hexagonal PtSb(10-10) contact to rhombohedral B6As(01-12) | ML-r²SCAN+rVV10 with HSE06 band edges (remark: this method failed a lab check) | n-type Schottky barrier 1.60 eV
Al2CrSe4 in P4/nnc, No. 126 | ML-r²SCAN+rVV10 | electron band mass 1.95 m₀
TiMn6Si6 in Cc, No. 9 | ML-r²SCAN | formation energy from the elements -0.37 eV atom⁻¹
F-43m AlSb(110) on R-3m Sb2Te3(0001) | ML-r²SCAN+rVV10 with HSE06 band edges | valence band lineup (film measured from the substrate) 0.08 eV
amorphous Fe60Co29P11 | ML-r²SCAN (remark: a learned potential made the glass; the modulus is about 15% above a fully relaxed glass's) | elastic modulus 152 GPa
amorphous Ge–As (46 at.% Ge and 54 at.% As) | ML-r²SCAN with HSE06's shift (remark: a learned potential made the glass; this method failed a lab check) | estimated optical band gap E_g from the Tauc plot 0.59 eV
Ti15Ga5C3N2 in C2/m | ML-r²SCAN | plasma frequency 1.98 eV
TiFe15P64 in C2, No. 5, (111) surface plane | ML-r²SCAN | surface energy per unit area 1.35 J m⁻²
Ca2Pt3AgGa4 in P-4m2 | ML-r²SCAN | plasma frequency 4.86 eV
Ho2Rh2Pb in P4/mbm, No. 127 | ML-r²SCAN | room-temperature resistivity 41.1 μΩ·cm
TcZr on a HfSiO4 substrate | ML-r²SCAN (remark: a learned potential made the glass) | unrelaxed work of adhesion 2.35 J m⁻²
CrVGaO7 in P-1, No. 2, Vac_O× defect, in the oxygen-rich limit | ML-r²SCAN+U | energy of formation 2.27 eV